Values estimated by a neural network for real and hypothetical materials (not first-principles results):

Within ML-HSE06+SOC, the junction between AlAsSb (Sb content 81.25%) and Al0.0625Ga0.9375As0.625Sb0.375 on a (001) GaSb substrate (remark: this method failed a lab check) is found to have an electron barrier from the first layer into the second of -0.85 eV. Within ML-r2SCAN+rVV10, the (013) surface of ZnGeAsP [I212121] is found to have a surface energy of 0.98 J/m².